In SiH6CI3N, ML-estimated φ is 5.36 eV.